Machine-learning estimates, not calculations

Calculations on the Cl_O substitutional defect with an interstitial Cr atom as its nearest neighbour in monoclinic Ga2O3 with surrogate HSE06 yield a binding energy of the complex formed via Cl_O(+1) + Cr_i(0) → Cl_O–Cr_i(+1) of 0.03 eV. With estimated HSE06, we obtain for an empty C lattice site directly beside an extra K atom between lattice sites in 4H-SiC a binding energy (positive if they attract) (v_C(-1) + K_i(+1) → v_C–K_i(0)) of 2.07 eV. Calculations on Ti on the Zn sublattice directly beside Cl occupying one O site in wurtzite ZnO in P63mc with ML-HSE06 yield a charge-conserving binding energy for Cl_O(+1) + Ti_Zn(+1) → Cl_O–Ti_Zn(+2) of -0.77 eV. Calculations on one Sn atom in place of a host C atom paired with the Na-on-C substitution at nearest-neighbour distance in cubic diamond (C) with ML-estimated HSE06 yield a charge-conserving binding energy for Na_C(-1) + Sn_C(0) → Na_C–Sn_C(-1) of 5.28 eV. With estimated HSE06, we obtain for an interstitial Cu atom and substitutional La on the Hf site on neighbouring sites in HfO2 in Pca21 a binding energy of the complex formed via La_Hf(-1) + Cu_i(-3) → La_Hf–Cu_i(-4) of 0.23 eV. With surrogate HSE06, we obtain for a Sb_Mg substitution paired with interstitial H in B1 MgO a binding energy (positive if they attract) (between neutral defects) of 2.8 eV. Calculations on Hf at a site normally held by Ge immediately neighbouring a single Li atom replacing Ge in quartz-type GeO2 with surrogate HSE06 yield an equilibrium binding energy at mid-gap of 1.08 eV. Calculations on Cd on Hf's site next to Ti on Hf's site in Hf0.5Zr0.5O2 in hafnia's polar orthorhombic form, with Hf and Zr in alternate (001) planes with ML-estimated HSE06 yield a E_B (neutral) of 0.39 eV. With ML-estimated HSE06, we obtain for the nearest-neighbour pair of the Hf_Ga substitutional defect and a single Ta atom replacing Ga in wurtzite GaN in P63mc a charge-neutral pair binding energy of 0.39 eV. Calculations on substitutional Cl on the O sublattice next to a N atom occupying an O site in Si2N2O in Cmc21 with estimated HSE06 yield a binding energy evaluated at mid-gap of 0.66 eV. With estimated HSE06, we obtain for Zr on Ti's site next to interstitial Na in anatase TiO2 in I41/amd a pair binding energy for a Fermi level at the host's own trapped hole's level of -0.08 eV. With ML-predicted HSE06, we obtain for the La_Zr-K_i pair in monoclinic ZrO2 in P21/c a binding energy associated with La_Zr(+1) + K_i(+1) → La_Zr–K_i(+2) of 0.18 eV.